Within ML-r2SCAN+rVV10, amorphous As22Ge8Se70 (remark: a learned potential made the glass) is found to have a density of 4.29 g/cm³.

1L-BiOI supported on ZrSiTe was studied in ML-r2SCAN+rVV10, where its unrelaxed work of separation equals 0.22 J/m².

the InSb/Al₀.₇₅In₀.₂₅As interface, pseudomorphic on ZnTe(001) was studied in ML-HSE06+SOC (remark: this method failed a lab check), where its electron barrier from the first layer into the second equals 0.21 eV.

Within ML-r²SCAN, CsCaCuH4 (P21/m) is found to have a hole mass of 2.74 m_e.

Within ML-r2SCAN with HSE06's shift, melt-quenched amorphous Hf₃₁.₃Al₁₀.₄O₁₈.₁N₄₀.₂ (remark: a learned potential made the glass; this method failed a lab check) is found to have a predicted Tauc gap of 3.13 eV.

Within ML-r²SCAN, NiSb₃Zr₅ (21-30) (P6₃/mcm, #193) is found to have a surface energy of 1.34 J/m².

CoO₃₂Sr₇Zr₁₂ (Cm, #8) was studied in ML-r²SCAN, where its predicted band gap equals 2.23 eV.

Within ML-r²SCAN, a dilute V impurity in Ti (Pm-3n, #223) is found to have a heat of solution from its element of 0.39 eV.

the Ga₀.₈₁₂₅In₀.₁₈₇₅N/GaN interface, pseudomorphic on Al₀.₃₇₅Ga₀.₆₂₅N(0001) was studied in ML-HSE06+SOC (remark: this method failed a lab check), where its electron barrier from the first layer into the second equals 0.56 eV.

F₇Na₂Nb (102) (P2₁/c, #14) was studied in ML-r²SCAN, where its surface energy equals 0.29 J/m².

A sodium-site vacancy in LuMo₄Na₂O₁₆Sc (P1, #1) (at the allowed chemical potentials that minimize its formation energy) was studied in ML-r2SCAN with HSE06 band edges (remark: further charges may be stable), where its formation energy with Fermi level in mid gap equals 1.04 eV.

amorphous Ga62Y32Al6 oxynitride with 36% N was studied in ML-r²SCAN (remark: a learned potential made the glass), where its predicted gap with tail states equals 2.69 eV.

the ScRh–3C-SiC(110) interface was studied in ML-r²SCAN, where its interface energy equals 1.65 J/m².

amorphous As16S10Ge8Sb66 was studied in ML-r2SCAN+D3 (remark: a learned potential made the glass), where its formation energy equals 0.00 eV/atom.

Within ML-r2SCAN+rVV10, amorphous C90W7Al3 at 1.950 g/cm³ (remark: a learned potential made the glass) is found to have a Young's modulus of 200 GPa.

Within ML-r²SCAN, the (10-11) surface of Cu2TiPd (P63/mmc) is found to have a surface energy of 1.91 J/m².

Within ML-DD-RSH-CAM with spin-orbit coupling, BeGeS₆Sc₂ (P2₁/c, #14) is found to have a predicted band gap of 2.86 eV.

Within ML-RPBE, CZr (101) (I4/m, #87) is found to have an adsorption energy of O by RPBE of -1.49 eV.

ordered As₂Se₁.₅S₁.₅ (10-1) (P2₁/m, #11) (from the bulk band edges) was studied in ML-r2SCAN+rVV10, where its ionization energy equals 5.43 eV.

Within ML-r2SCAN+U, Li2MnSiO4 (Pnma) is found to have a mean linear thermal expansion at 300 K of 11.3 ppm/K.

Within ML-r²SCAN, Ba₄C₉Sr₂ (C2/m, #12) is found to have a shear modulus of 21.1 GPa.

Within ML-r²SCAN, melt-quenched amorphous Ti-Al-O (cation ratio Ti:Al = 84:16) (remark: a learned potential made the glass) is found to have a static dielectric constant of 26.8.

Within ML-HSE06+SOC, the InP₀.₈₇₅As₀.₁₂₅/Ga₀.₂₅In₀.₇₅P interface, pseudomorphic on In₀.₃₇₅Al₀.₆₂₅As(001) (remark: this method failed a lab check) is found to have a hole barrier from the first layer into the second of 0.10 eV.

Within ML-r²SCAN, a neutral nitrogen-site vacancy in MgMnMo₃N₅ (P6₃mc, #186) (N-rich conditions) is found to have a formation energy of 1.03 eV.